formula & space group & case & method & remark & result \\
\hline
RuCrO3 & Pnma & (010) surface, from the bulk band edges & ML-HSE06 & - & ionization potential 5.56 eV \\
a-Ge38S31Si31 & - & - & ML-r²SCAN+rVV10 & a learned potential made the glass & modulus of elasticity 63 GPa \\
LaMgGa3 & I-4m2 & - & ML-r²SCAN & - & modulus of rigidity 39.3 GPa \\
a-Si0.74Ta0.26OxNy (N/(N+O) = 0.06) & - & - & ML-HSE06 & a learned potential made the glass & predicted bandgap energy with band tails included 4.26 eV \\
Ba3Ga2As4(011) slab & Pnma & from the bulk band edges & ML-r²SCAN+rVV10 & - & ionization potential 3.17 eV \\
Mg4Se3S & R3m & - & ML-r²SCAN and r²SCAN+rVV10 & - & total (electronic + ionic) dielectric constant 6.52 \\
amorphous Si63Ge19Ca18 oxynitride with 36% N & - & - & ML-r²SCAN with HSE06's shift & a learned potential made the glass; this method failed a lab check & predicted Tauc gap 4.76 eV \\
Sm5Mn2Ga4Si4Pd4 & Fdd2 & - & ML-r²SCAN & - & room-temperature resistivity 134 μΩ-cm \\
double-layer FeCl3 & - & - & ML-r²SCAN+rVV10 & this method failed a lab check & ideal work of separation 0.192 J m-2 \\
AgTaP2O6(P2O7) & P212121 & (010) surface & an ML model of the study of adsorption in HSE06 (starting from r²SCAN's structures) & - & energy of adsorption of CO from the Heyd–Scuseria–Ernzerhof (HSE06) functional -0.88 eV \\
Pd2Ir3Te(0001) slab & P-3m1 & - & ML-RPBE & - & RPBE Ead(CH3) 1.16 eV \\
Sn4AlAs3O13 & R3m & - & ML-HSE06 & - & predicted band gap 4.08 eV \\
NaSrSb(0001) slab & P63/mmc & from the bulk band edges & ML-HSE06 & - & ionization potential 2.55 eV \\
Fr2TlBi2F10(101) slab & Pmmm & - & ML-r²SCAN & - & ionization potential 6.42 eV \\
PtN2 (platinum pernitride) & Pa-3 & interstitial hydrogen atom & ML-r²SCAN with HSE06 band edges & further charges may be stable & trap level Et − Ev (0/-) 1.82 eV \\
ZrTiSi3 & Cmmm & - & ML-r²SCAN & - & plasma frequency 2.74 eV \\